Please note that all values here are machine-learned estimates of the indicated method's results, not actual calculations or measurements. Some random noise has been added.

Going by ML-estimated r2SCAN+rVV10, the relaxed separation work for the Rh(001)/La2O3(0001) (A-type sesquioxide structure) interface with O at a coverage of 1/4 ML (remark: this method failed a lab check: a work of adhesion's change between two substrates) should be 1.5 J/m².
ML-estimated r2SCAN predicts the relaxed work of separation (cost per unit area of detaching the film, with the impurity on the more favourable face) for In(101) on B-ended MgB2(0001) (aluminium diboride structure) with 12.3 atoms/nm² of Mn trapped beneath the film (remark: not checked against measurements) to be 2.63 J/m2.
For the Cr(110)/Zr-ended 211 MAX-type Zr2SnC(0001) boundary decorated with 0.81 ML of H (remark: not checked against measurements), the work of adhesion (energy per area to part the interface into relaxed surfaces, leaving the impurity where the energy is lower) expected from ML-estimated r2SCAN is 3.1 J/m2.
Property: impurity-modified work of separation; system: a layer of Cu(111) on a substrate of SrO-ended SrTiO3(001) (cubic perovskite structure) with 1/2 ML of F sandwiched between them (remark: not checked against measurements); ML-estimated r2SCAN value: about 1.0 J/m2.
The entry for the Cu(111)/paratellurite-type TeO2(101) stack with S at a dose of 7.0e14 cm^-2 between the layers (remark: this method failed a lab check: a work of adhesion's change between two substrates) records the ML-estimated r2SCAN+rVV10 work of separation as 0.41 J/m2.
When an interface holding C at a coverage of 0.60 ML between Ru(0001) and SnO2(110) (rutile structure) (remark: not checked against measurements) is treated with ML-estimated r2SCAN, the relaxed separation work is 1.59 J/m2.
Density functional theory with ML-estimated r2SCAN puts the relaxed separation work (lower of the values for leaving the impurity on the film or on the substrate) for the interface between In(101) and Nb-ended Nb2AlC(0001) (211 MAX structure) containing 1.12 ML of H (remark: not checked against measurements) at about 0.3 J/m².
With ML-estimated r2SCAN, the relaxed separation energy per unit area for the Ag(111)/rutile-type GeO2(101) junction incorporating C at 9.7 atoms per nm² (remark: not checked against measurements) is about 0.38 J/m2.
The ML-estimated r2SCAN data give the relaxed work of separation (cost per unit area of detaching the film, with the impurity on the more favourable face) for the interface between Sb(0001) and wurtzite-type AlN(11-20) containing 3.7 atoms/nm² of H (remark: not checked against measurements) as 0.32 J/m2.
